Neural-network predictions for known or invented materials (not simulated directly):

With ML-DFT-r2SCAN, we obtain for the (110) BAs surface (space group C2, #5) an ionization energy of 5.21 eV. With ML-r²SCAN+rVV10, we obtain for the (10-1) LiC2N3 surface (space group P21/m, #11) an ionization energy of 6.36 eV.